According to ML-r2SCAN+rVV10, the (001) surface of Cd9Ni3Te8S4 (space group C2) (from the bulk band edges) has a VBM depth below vacuum of 5.30 eV.